Rough figures, taken from calculations and perturbed at random

According to approximate hybrid DFT (HSE06), a nearest-neighbor Y_{Al}–C_{Al} pair in alpha-Al2O3 (space group R-3c) (remark: C_Al–Y_Al(-3) can rearrange into a lower defect; C_Al–Y_Al(-3) is lower with its parts further apart; C_Al–Y_Al(-3) has rearranged away from the named sites; the host may rearrange around C_Al(-3)) has a binding energy (positive if they attract) (C_Al(-3) + Y_Al(0) → C_Al–Y_Al(-3)) of 0.57 eV.